Within ML-DFT-r2SCAN, amorphous Ca69Al26W5 oxide (remark: a learned potential made the glass) is found to have a static dielectric constant of 12.4.
amorphous Ge79N18C3 at 2.200 g/cm³ was studied in ML-DFT-r2SCAN (remark: a learned potential made the glass), where its static dielectric constant equals 21.0.
Within ML-DFT-r2SCAN, amorphous (SnO$_2$)$_{0.667}$(P$_2$O$_5$)$_{0.333}$ (remark: a learned potential made the glass) is found to have a static dielectric constant of 8.7.
amorphous Si$_{0.59}$Al$_{0.41}$O$_{1.35}$N$_{0.3}$ was studied in ML-DFT-r2SCAN (remark: a learned potential made the glass), where its static dielectric constant equals 6.33.
amorphous (Nb$_2$O$_5$)$_{0.298}$(La$_2$O$_3$)$_{0.229}$(ZrO$_2$)$_{0.382}$(SiO$_2$)$_{0.092}$ was studied in ML-DFT-r2SCAN (remark: a learned potential made the glass), where its static dielectric constant equals 22.1.
Within ML-DFT-r2SCAN, amorphous Ge45S16Se23Te16 (remark: a learned potential made the glass) is found to have a static dielectric constant of 19.5.
Within ML-DFT-r2SCAN, amorphous (Ta$_2$O$_5$)$_{0.42}$(Y$_2$O$_3$)$_{0.34}$(Nb$_2$O$_5$)$_{0.24}$ (remark: a learned potential made the glass) is found to have a static dielectric constant of 19.8.
Within ML-DFT-r2SCAN, amorphous W$_{45}$P$_5$Te$_{19}$Se$_{31}$ (at.%) (remark: a learned potential made the glass) is found to have a static dielectric constant of 16.9.
amorphous (Al$_2$O$_3$)$_{0.229}$(In$_2$O$_3$)$_{0.16}$(ZnO)$_{0.306}$(SnO$_2$)$_{0.306}$ was studied in ML-DFT-r2SCAN (remark: a learned potential made the glass), where its static dielectric constant equals 12.8.
Within ML-DFT-r2SCAN, amorphous Ta52Si24Hf24 oxide (remark: a learned potential made the glass) is found to have a static dielectric constant of 12.9.
amorphous Al70Ta30 oxide was studied in ML-DFT-r2SCAN (remark: a learned potential made the glass), where its static dielectric constant equals 11.2.
amorphous Ga50Se50 was studied in ML-DFT-r2SCAN (remark: a learned potential made the glass), where its static dielectric constant equals 12.3.